These calculated values have been blurred a little, so none is exact

When diffusion of the N_O-V_O complex in garnet Y₃Al₅O₁₂ [Ia-3d] (q=-1) is calculated with approximate HSE06 (remark: At the highest saddle the closed shell isn't the lowest electronic state), the migration barrier height along [1 -1 -1] is 3.79 eV.